Values estimated by a neural network (not simulated directly).

Crystal & Space group & Case & Method & Remark & Result \\
\hline
MgSe$_2$(100) on top of Cu(100), fit 2 & - & - & ML-r²SCAN+rVV10 & this method failed a lab check & work of separation 1.65 J/m² \\
Co–Ca–Si glass (75 at.% Co, 21 at.% Ca and 4 at.% Si) & - & - & ML-r2SCAN meta-GGA & a learned potential made the glass; the modulus is about 15% above a fully relaxed glass's & Young's modulus 76 GPa \\
GeSe(100)/SnO$_2$(110) interface, fit 2 & - & - & ML-r²SCAN+rVV10 with HSE06 band edges & - & valence offset (film less substrate) 3.04 eV \\
Ir4MgGa2Al2O4(AsO4)4 & P1 & - & ML-HSE06 hybrid DFT & - & estimated band gap 2.95 eV \\
amorphous Si-Sr-O-N (cation ratio Si:Sr = 88:12, N/(N+O) = 0.18) & - & - & ML-HSE06 hybrid DFT & a learned potential made the glass & estimated gap with tail states 4.61 eV \\
Pd(111)/α-In$_2$Se$_3$ monolayer (octahedral In down) junction & - & - & ML-r²SCAN+rVV10 with HSE06 band edges & this method failed a lab check & electron barrier -0.20 eV \\
solid solution of oxygen in silver at a temperature of 900 K & - & - & ML-r2SCAN meta-GGA & - & free energy of segregation to grain boundaries -0.32 eV \\
amorphous Ge–C–N (42 at.% Ge, 14 at.% C and 44 at.% N, density 2.741 g/cm³) & - & - & ML-r²SCAN+rVV10 & a learned potential made the glass & Young's modulus 202 GPa \\
tetragonal MoO$_2$(100) deposited on zinc-blende BN(110) & - & - & ML-r²SCAN+rVV10 with HSE06 band edges & this method failed a lab check & electron barrier 4.12 eV \\
Al3 Dy3 O12 Sc2 & No. 230 & - & ML-HSE06 hybrid DFT & - & electronic permittivity 3.51 \\
HgBe7Te8 & P-42m & Be migration by the vacancy mechanism, charge: 2, path: the easiest & ML-HSE06 on a learned potential's paths & - & migration barrier 1.42 eV \\
ZnAl$_2$O$_4$(100) on top of Ga$_2$AsP(100) [zincblende (110)] & - & - & ML-r²SCAN+rVV10 & this method failed a lab check & work of separation 1.90 J/m² \\
Cu1 K1 S1 & No. 62 & H$_{i}$ center & ML-DD-RSH-CAM & further charges may be stable & transition level above valence band (0/-1) 2.95 eV \\
amorphous Ge32Hf30Si19Mg19 oxide & - & - & ML-r²SCAN+rVV10 & a learned potential made the glass & formation energy -2.77 eV/atom \\
amorphous NbGeO$_x$ (Nb:Ge = 82:18) & - & - & ML-r²SCAN+rVV10 & a learned potential made the glass & Young's modulus 62 GPa \\
Ge2 O1 Te1(100) surface & No. 26 & from the bulk band edges & ML-r²SCAN+rVV10 & - & ionization energy 4.48 eV \\